Properties predicted by machine learning for known or invented materials (not first-principles results)

ML-r2SCANh predicts that Ag2Cr2O7 (space group #12) has a static permittivity of 10.2.
ML-r2SCAN+rVV10 with HSE06 band edges gives monolayer α-In2Se3 (octahedral In down) on 1T-TaSe2 (remark: this method failed a lab check) an electron barrier of -0.13 eV.
ML-HSE06 gives amorphous Si–Al–O (22.4 at.% Si, 13.1 at.% Al and 64.5 at.% O) (remark: a learned potential made the glass) a predicted gap with tail states of 5.86 eV.
ML-r2SCAN gives Zr2RhSi (space group Amm2) a shear modulus of 56 GPa.